Surrogate-model predictions

| Compound | Method | Remark | Ideal work of separation [J m-2] |
|---|---|---|---|
| monoclinic BiVO4(010) with a Bi3Se4(0001) overlayer | surrogate r2SCAN+rVV10 | this method failed a lab check: work of separation | 0.3 |
| Xe(111) with a Ni3P(110) overlayer | surrogate r2SCAN+rVV10 | this method failed a lab check: work of separation | 0.3 |
| CuAl2(211) with a TiSi(001) overlayer | surrogate r2SCAN+rVV10 | - | 2.7 |
| Pb2ZrTiO6(110) [perovskite (100)] with a LaCu2(10-11) overlayer | surrogate r2SCAN+rVV10 | this method failed a lab check: work of separation | 1.8 |
| Ti3Ge(110) with a Mo(110) overlayer | surrogate r2SCAN+rVV10 | - | 4.2 |
| Li2S(110) with an Ir2P(100) overlayer | surrogate r2SCAN+rVV10 | this method failed a lab check: work of separation | 1.7 |
| PtS2(0001) with a Mo2C(101) overlayer | surrogate r2SCAN+rVV10 | this method failed a lab check: work of separation | 2.1 |
| AlP(110) with a Hf5Al3N(10-10) overlayer | surrogate r2SCAN+rVV10 | this method failed a lab check: work of separation | 2 |
| HgIn(11-20) with an YRh2(100) overlayer | surrogate r2SCAN+rVV10 | - | 2.9 |
| Y2Si2O7(110) with a TbAs(100) overlayer | surrogate r2SCAN+rVV10 | this method failed a lab check: work of separation | 0.9 |
| YPt3(100) with a cubic La(100) overlayer | surrogate r2SCAN+rVV10 | - | 4.3 |
| Co2MnGe(110) with a V3Ge(110) overlayer | surrogate r2SCAN+rVV10 | - | 5 |